Every entry in this file is a machine-learned estimate of what the listed functional would return, not a calculated or measured result. Some random noise has been added.

Note that the ML-predicted HSE06 pair binding strength (energy by which the neutral pair lies below its separate neutral constituents) for a single Br atom replacing O and a single F interstitial on neighbouring sites in SrTiO3 is 2.8 eV.
ML-predicted HSE06 association energy (energy released on pairing, with all species neutral) for the Mo-on-Zn substitution immediately neighbouring W on the Zn sublattice in zinc-blende ZnSe: 0.6 eV.
The ML-predicted HSE06 number for the neutral complex binding energy of the nearest-neighbour pair of the S-on-O substitution and an extra Zn atom between lattice sites in α-quartz SiO2 is -0.2 eV.
What does ML-predicted HSE06 give for the neutral-state binding energy of an extra Hf atom between lattice sites and Co substituting for Ti on neighbouring sites in anatase TiO2? 4.5 eV.
Using ML-predicted HSE06, we find that the pairwise binding energy for an interstitial Ru atom immediately neighbouring one B atom in an interstitial position in zircon, ZrSiO4 (remark: all defects neutral) is about 0.85 eV.
For reference, the ML-predicted HSE06 binding energy (cost of moving the two defects far apart, all species neutral) for bulk 2H-MoS2 in which a vacant S site has captured the N_i defect is 4.41 eV.
Note that the ML-predicted HSE06 pairing energy (isolated neutral defects minus neutral pair, positive if bound) for Sb on the O sublattice in the first coordination shell of one Sc atom in place of a host In atom in bixbyite In2O3 is -0.6 eV.
The neutral-state binding energy for one Zr atom in an interstitial position with an extra Ni atom between lattice sites as its nearest neighbour in rock-salt MgO, according to ML-predicted HSE06, is 2.22 eV.
The table lists the ML-predicted HSE06 neutral-pair binding energy for As on the O sublattice adjacent to an extra Co atom between lattice sites in La2O3 as 3.5 eV.
The pair binding energy (energy of the isolated neutral defects minus that of the neutral pair) that ML-predicted HSE06 assigns to the first-neighbour pair formed by Re occupying one Hf site and the Se-on-O substitution in polar orthorhombic HfO2 is 1.42 eV.
Q: What is the ML-predicted HSE06 neutral complex binding energy for the 1NN complex of the Hf vacancy with the Ti_Hf substitutional defect in HfSiO4 (I41/amd)? A: -0.1 eV.
The pair stabilization energy (energy saved by combining two neutral defects into a neutral complex) obtained with ML-predicted HSE06 for an extra Ni atom between lattice sites with a single Mo interstitial as its nearest neighbour in bulk 2H-WS2 is 1.0 eV.
The ML-predicted HSE06 value of the binding energy (separated minus paired, all defects neutral) for the Mn_i defect and the Ru_i defect on neighbouring sites in bixbyite Sc2O3 is 0.3 eV.
The short answer is that the ML-predicted HSE06 neutral-pair binding energy for a defect pair in SnO2 with F occupying one O site next to the F interstitial is 3.1 eV.
The ML-predicted HSE06 number for the pair binding strength (energy by which the neutral pair lies below its separate neutral constituents) of W at a site normally held by Ga and a single Cl interstitial on neighbouring sites in Ga2O3 is about 2.0 eV.
Going by ML-predicted HSE06, the pair binding energy for the nearest-neighbour configuration of an interstitial Cu atom and interstitial Ag in cuprite Cu2O (remark: all defects neutral) should be 0.95 eV.
